Properties predicted by machine learning for known or invented materials (not simulated directly):

| formula | space group | functional | T_lum (film thickness 10 nm) [%] |
|---|---|---|---|
| LaCuGe₃ | #107 | ML-r²SCAN | 18 |
| Ag₈Zn₂In | #12 | ML-r²SCAN | 41 |
| Zr₄IrMg | #123 | ML-r²SCAN | 19 |
| YAgCuS₃ | #11 | ML-r²SCAN+rVV10 | 77 |
| Sc₆PdIn₂ | #189 | ML-r²SCAN | 36 |
| K₂SrAlBi₂ | #26 | ML-r²SCAN+rVV10 | 39 |
| Mg₃NiSb | #164 | ML-r²SCAN+rVV10 | 22 |
| MgPt4Al3 | I4/mmm | ML-r²SCAN | 34 |